Crystal	Space group	Case	Theory	Remark	Result
Ni13Re3	P4/mmm	-	ML-r2SCAN	-	shear elastic modulus 107 GPa
NaCuIn2Te4	I-42m	substitutional arsenic on the tellurium site (As_Te), in the growth limit that most favours this defect	ML-r2SCAN with HSE06 band edges	further charges may be stable	defect formation energy at mid-gap 0.90 eV
CSc2Fe4Ni2Mn6	I4/mmm	-	ML-r2SCAN	-	estimated bandgap 0.00 eV
CaPb4O5	P3m1	interstitial lead (Pb_i), in the growth limit that most favours this defect	ML-r2SCAN with HSE06 band edges	further charges may be stable	defect formation energy at mid-gap 2.11 eV
Y2Ni3ZnSn4	P-4m2	-	ML-r2SCAN	-	enthalpy of formation -0.47 eV per atom
TiAl3 deposited on GaP(110)	-	-	ML-r2SCAN with HSE06 band edges	this method failed a lab check	electron Schottky barrier 1.06 eV
Hf3Mg14NiB7O21	P6_3/mmc	-	ML-r2SCAN	-	estimated bandgap 0.00 eV
amorphous Nb62Ge38 oxide	-	-	ML-r2SCAN+rVV10	a learned potential made the glass	modulus of elasticity 57 GPa
Mg5AlGa3Ni2(10-17) surface	R-3m	-	ML-r2SCAN	-	surface formation energy 0.97 J/m2
Sr2Cu5F14	C2/c	-	ML-r2SCAN	-	bulk modulus 62 GPa
Hf3GaSi2F5	P-4m2	-	ML-r2SCAN	-	intraband plasma frequency 2.41 eV
Te5P2IO17F3	P3	-	ML-HSE06	-	estimated bandgap 3.80 eV
tetragonal FePt(101) contact to rhombohedral AlF3(11-20)	-	-	ML-r2SCAN+rVV10 with HSE06 band edges	this method failed a lab check	electron Schottky barrier 3.35 eV
La2NdAg3Pd3O9	P-1	-	ML-r2SCAN	-	enthalpy of formation -1.78 eV per atom
orthorhombic perovskite BaTiO3(100) covered by monoclinic TiO(20-1)	-	-	ML-r2SCAN+rVV10	this method failed a lab check	work of separation W_sep 2.58 J/m2
amorphous SiO2/HfO2 with an oxide layer of 50% Ca and 50% Zr, at 3.6×10¹⁴ cations/cm²	-	-	ML-r2SCAN	a learned potential made the glass; this method failed a lab check; the HfO2 is largely crystalline	shift in threshold voltage -0.494 V